Machine-learning estimates, not calculations

Q: What does ML-predicted r2SCAN+rVV10 give for the Fe(110)/orthorhombic perovskite-structured YAlO₃(001) interface (remark: this method failed a lab check: a work of adhesion's change between two substrates)?
A: The work of interfacial separation per unit area is 1.78 J/m².

Task: estimate the ML-predicted r2SCAN+rVV10 result for orthorhombic TlAgTe(100)/trigonal SrMg₂Sb₂(0001).
Answer: interface separation energy 0.72 J/m²

Q: What does ML-predicted r2SCAN+rVV10 give for Pm-3m LaZn(111) on I4/mcm Ir3Si(101)?
A: The interface separation energy is 3.67 J/m².

Task: estimate the ML-predicted r2SCAN+rVV10 result for Pnma BaBr2(001) on R-3c GaF3(0001).
Answer: interface separation energy 0.89 J/m²